formula; space group; theory; ΔHf [eV per atom]
Cd4 S1 Se3; P-43m, #215; ML-DFT (r2SCAN); -0.77
La3Ni2Ca6; P21/m; ML-DFT (r2SCAN); -0.04
AgLa2HO3; R-3; ML-DFT (r2SCAN); -2.43
K3Pa2UN6; C2/m; ML-DFT (r2SCAN); -1.37